A machine-learned model estimated all of the following values to approximate the stated functional; they are not calculations or measurements. Some random noise has been added.

The relaxed work of separation (cost per unit area of detaching the film, with the impurity on the more favourable face) that ML-r2SCAN assigns to the NiAl(110)/Y-ended aluminium diboride-type YB2(11-21) stack with 9.1 Zr atoms per square nanometre between the layers (remark: not checked against measurements) is about 2.64 J/m².
If ML-r2SCAN is used for Ag(001) on HfO2(210) (polar orthorhombic hafnia structure) with 7.0e14 Al atoms per square centimetre where the two meet (remark: not checked against measurements), the resulting relaxed work of separation (cost per unit area of detaching the film, with the impurity on the more favourable face) is 1.5 J/m2.
When the Mo(110)-on-NaCl(110) (rock salt structure) interface carrying 3.0 B atoms per square nanometre (remark: not checked against measurements) is treated with ML-r2SCAN, the relaxed work of adhesion is 0.3 J/m².
For a layer of RuAl(110) on a substrate of ReB2(10-10) (rhenium diboride structure) with C at 3.7 atoms per nm² sandwiched between them (remark: not checked against measurements), we find the ML-r2SCAN relaxed work of adhesion to be about 3.6 J/m².
System: an interface holding Al impurities at 6.2e14 cm⁻² between Ir(111) and HfO2(111) (baddeleyite structure) (remark: not checked against measurements); functional: ML-r2SCAN; relaxed separation work: 1.51 J/m².
Modelling the Os(0001)/ZrO2-ended cubic perovskite-type BaZrO3(001) interface after the addition of an amount of Cl equivalent to 2/3 ML (remark: this method failed a lab check: a work of adhesion's change between two substrates) with ML-r2SCAN+rVV10, one finds that the relaxed film-substrate work of separation is about 0.71 J/m².
If ML-r2SCAN+rVV10 is used for the Au(001)/rhenium diboride-type ReB2(10-10) interface with N at 0.62 monolayer coverage (remark: this method has passed no lab check, and failed one on pairs that react), the resulting impurity-modified work of separation is about 1.8 J/m2.
The interfacial work of separation obtained with ML-r2SCAN for the Sn(100)/β-gallia-type Ga2O3(100) interface with Zr impurities at 8.9e14 cm⁻² (remark: not checked against measurements) is 2.14 J/m².
For the Cu3Au(111)/rhombohedral trifluoride-type AlF3(10-10) junction incorporating 5.0 atoms/nm² of C (remark: not checked against measurements), ML-r2SCAN gives the relaxed separation work as 0.0 J/m².
Modelling the Co(0001)/ZrO2(001) (baddeleyite structure) interface after the addition of 2.5e14 B atoms per square centimetre (remark: not checked against measurements) with ML-r2SCAN, one finds that the relaxed adhesion energy (work per area to split the interface, minimized over which surface keeps the impurity) is 1.88 J/m2.
